Neural-network predictions (not simulated directly)

formula	theory	remark	n-SBH [eV]
monolayer BiOBr in contact with VSe2	ML-r2SCAN+rVV10 with HSE06 band edges	this method failed a lab check	0.34